Predictions of a model fitted to DFT for known or invented materials:

Within ML-r²SCAN+D3, GeAsS glass (atomic ratio Ge:As:S = 29:19:52) (remark: a learned potential made the glass) is found to have a form. energy of -0.16 eV per atom.